Machine-learning estimates for possibly hypothetical materials

SrIn₂O₄(001) (Pnma) deposited on CuGaS₂(110) (I4̄2d), lattice match 2; ML-r2SCAN+rVV10 with HSE06 band edges; valence-band edge of SrIn₂O₄ above that of CuGaS₂: -2.05 eV